Rough figures, taken from calculations and perturbed at random.

What does approximate DFT-HSE06 give for the metastable transition level below conduction band (+2/+1) of a carbon-for-silicon substitution paired with oxygen in an interstitial position in beta-Si3N4 (remark: C_Si–O_i(+2) can rearrange into a lower defect; C_Si–O_i can rearrange into a lower defect; the host may rearrange around C_Si–O_i(+2))? about 5.7 eV.
The table lists the approximate DFT-HSE06 metastable transition level below conduction band (+2/+1) for Al on Y's site next to N on O's site in cubic Y2O3 (Ia-3) as 3.56 eV.
System: a lithium-for-aluminum substitution paired with an yttrium-for-aluminum substitution in wurtzite AlN (P6_3mc) (remark: the host may rearrange around Li_Al–Y_Al(+1)); functional: approximate DFT-HSE06; metastable transition level below conduction band (+1/0): about 4.1 eV.
Within the approximate DFT-HSE06 approximation, the metastable transition level below conduction band (+4/+3) for a nitrogen-for-oxygen substitution paired with copper in an interstitial position in α-Al2O3 (R-3c) takes the value 8.04 eV.
Going by approximate DFT-HSE06, the metastable transition level below conduction band (+2/+1) for a carbon-for-nitrogen substitution paired with a magnesium-for-aluminum substitution in wurtzite AlN (P6_3mc) should be about 4.1 eV.
Note on a chlorine-for-oxygen substitution paired with a hafnium-for-zirconium substitution in m-ZrO2: metastable transition level below conduction band (+2/+1) with approximate DFT-HSE06 is about 5.25 eV.
For a magnesium-for-zirconium substitution paired with a nitrogen-for-oxygen substitution in monoclinic ZrO2 (P2_1/c), the metastable transition level below conduction band (-1/-2) expected from approximate DFT-HSE06 is 2.6 eV.
With exchange and correlation described by approximate DFT-HSE06, the metastable transition level below conduction band (+2/+1) for a carbon-for-arsenic substitution paired with an arsenic vacancy in cubic GaAs is about 1.34 eV.
Method: approximate DFT-HSE06; property: metastable transition level below conduction band (-1/-2); structure: a boron-for-silicon substitution paired with lithium in an interstitial position in α-quartz SiO2 (P3_221) (remark: the host may rearrange around B_Si–Li_i(-2); some electrons of B_Si–Li_i(-2) may be the host's own; B_Si–Li_i(-2) may not be converged); value: about 0.81 eV.
